Surrogate-model predictions

| compound | space group | case | method | remark | result |
|---|---|---|---|---|---|
| alpha-Al2O3 | R-3c | Cl on O's site next to Fe on Al's site | estimated HSE06 hybrid DFT | shallow levels aren't counted | (+2/+1) charge transition level above the VBM 0.74 eV |
| monoclinic hafnium dioxide | P2₁/c, no. 14 | vanadium in an interstitial position next to Ca replacing Hf | estimated HSE06 hybrid DFT | - | binding energy E_b (energy cost of separating the pair) for (Ca_{Hf}–vanadiumᵢ)⁺¹ formed from Ca_{Hf}⁻² + vanadiumᵢ⁺³ 2.02 eV |
| 4H-carborundum | - | Sn replacing C next to Hf replacing C | ML-predicted HSE06 hybrid DFT | shallow levels aren't counted | (+2/+1) charge transition level above the VBM 1.1 eV |